Approximate values from a learned model for known or invented materials (not simulated directly).

With ML-r2SCAN+U, we obtain for BiCoB5O10 (P21/c) a highest magnetic moment on any atom of 2.67 Bohr magnetons.
Calculations on rhombohedral ordered InAs0.2P0.8 (R3m, #160) (at 300 K) with ML-r2SCAN+rVV10 yield a thermal diffusivity due to phonons of 23.3 mm²/s.